Surrogate-model predictions

ML-estimated HSE gives a lanthanum vacancy complexed with a zinc-for-aluminum substitution (V_La–Zn_Al) in rhombohedral LAO (remark: shallow levels aren't counted) a transition level below conduction band (0/-1) of 4.71 eV.
ML-r²SCAN gives diffusion of the Ru_C-V_C complex in cubic SiC (silicon carbide) in F-43m (3C, q = 0) a migration barrier of 5.34 eV.
ML-HSE predicts that Mn on Ga's site next to S on As's site in zinc-blende GaAs in F-43m (remark: shallow levels aren't counted) has a transition level above valence band (+1/0) of 0.03 eV.
surrogate HSE gives a phosphorus-for-nitrogen substitution complexed with a chlorine-for-oxygen substitution (P_N–Cl_O) in orthorhombic Si2N2O (disilicon dinitride oxide) in Cmc21 a binding energy (positive if they attract) (Cl_O(-1) + P_N(0) → Cl_O–P_N(-1)) of 0.39 eV.
ML-predicted HSE predicts that an yttrium-for-copper substitution complexed with an yttrium-for-copper substitution (Y_Cu–Y_Cu) in cubic Cu2O (copper(I) oxide) in Pn-3m (remark: shallow levels aren't counted) has a transition level above valence band (+2/+1) of 1.28 eV.
estimated HSE gives a silicon vacancy complexed with a carbon-for-oxygen substitution (V_Si–C_O) in low quartz (silica) a binding energy (positive if they attract) (C_O(-1) + v_Si(-2) → C_O–v_Si(-3)) of 3.58 eV.
ML-HSE gives an oxygen interstitial defect complexed with a lithium-for-gallium substitution (O_i–Li_Ga) in wurtzite gallium nitride a binding energy (positive if they attract) (Fermi level at the conduction band's bottom) of -0.4 eV.
ML-predicted HSE predicts that a nitrogen-for-oxygen substitution complexed with a carbon-for-zirconium substitution (N_O–C_Zr) in monoclinic zirconium dioxide in P21/c has a binding energy (positive if they attract) (C_Zr(+2) + N_O(+5) → C_Zr–N_O(+7)) of 2.7 eV.
ML-HSE gives the vacancy complexed with a substitutional ruthenium impurity (V_C–Ru_C) in cubic C (carbon) in Fd-3m (remark: shallow levels aren't counted) a transition level above valence band (-1/-2) of 5.08 eV.
surrogate HSE predicts that a silicon vacancy complexed with an iodine-for-nitrogen substitution (V_Si–I_N) in β-silicon nitride has a binding energy (positive if they attract) (I_N(+2) + v_Si(-4) → I_N–v_Si(-2)) of 6.3 eV.
ML-predicted r²SCAN gives germanium interstitial migration in cubic Sc2O3 (scandia) in Ia-3 (bixbyite, q = +2) a migration barrier of 1.65 eV.
ML-predicted HSE gives a sulfur-for-oxygen substitution complexed with a germanium-for-aluminum substitution (S_O–Ge_Al) in corundum (aluminum oxide) a binding energy (positive if they attract) (Ge_Al(+1) + S_O(+4) → Ge_Al–S_O(+5)) of -1.44 eV.
ML-predicted HSE predicts that a silicon-for-oxygen substitution complexed with an indium-for-zinc substitution (Si_O–In_Zn) in wurtzite zinc oxide has a binding energy (positive if they attract) (between neutral defects) of 0.23 eV.
ML-predicted r²SCAN predicts that molybdenum interstitial migration in cubic ZnTe (zinc telluride) in F-43m (zinc-blende, q = +1) has a migration barrier of 1.02 eV.
estimated HSE gives a chromium interstitial defect complexed with a substitutional tin impurity (Cr_i–Sn_Ge) in diamond-cubic germanium (remark: shallow levels aren't counted) a transition level above valence band (+2/+1) of 0.09 eV.
ML-estimated HSE gives a chlorine interstitial defect complexed with a gallium-for-nitrogen substitution (Cl_i–Ga_N) in hexagonal boron nitride (remark: shallow levels aren't counted) a transition level below conduction band (+2/+1) of 4.71 eV.
ML-predicted HSE predicts that a zirconium-for-yttrium substitution complexed with a phosphorus-for-oxygen substitution (Zr_Y–P_O) in cubic yttria (remark: shallow levels aren't counted) has a transition level above valence band (+6/+4) of 1.57 eV.
ML-HSE predicts that a rhenium-for-indium substitution complexed with a cadmium-for-indium substitution (Re_In–Cd_In) in ZB indium phosphide has a binding energy (positive if they attract) (between neutral defects) of 1.39 eV.
ML-estimated HSE gives P on O's site next to a vacancy of Ga in beta-Ga2O3 in C2/m (remark: shallow levels aren't counted) a transition level below conduction band (0/-2) of 0.97 eV.
ML-HSE predicts that a molybdenum-for-hafnium substitution complexed with a manganese-for-hafnium substitution (Mo_Hf–Mn_Hf) in o-hafnia in Pca21 has a binding energy (positive if they attract) (Mn_Hf(0) + Mo_Hf(+2) → Mn_Hf–Mo_Hf(+2)) of 0.16 eV.
ML-HSE predicts that a zinc-for-gallium substitution complexed with a tungsten-for-indium substitution (Zn_Ga–W_In) in CuAu-I ordered In0.5Ga0.5As (an ordered alloy) (remark: shallow levels aren't counted) has a transition level above valence band (+2/+1) of 0.31 eV.
ML-estimated HSE predicts that a tungsten-for-calcium substitution complexed with a carbon-for-calcium substitution (W_Ca–C_Ca) in cubic CaF2 (calcium fluoride) in Fm-3m (remark: shallow levels aren't counted) has a transition level below conduction band (-2/-3) of 1.52 eV.
ML-predicted r²SCAN gives iodine interstitial migration in hexagonal WS2 (tungsten disulfide) in P63/mmc (bulk 2H, q = -1) a migration barrier of 1.13 eV.
ML-predicted HSE predicts that a hydrogen interstitial defect complexed with an iodine-for-oxygen substitution (H_i–I_O) in α-tin monoxide in P4/nmm has a binding energy (positive if they attract) (I_O(+1) + H_i(+1) → I_O–H_i(+2)) of -0.09 eV.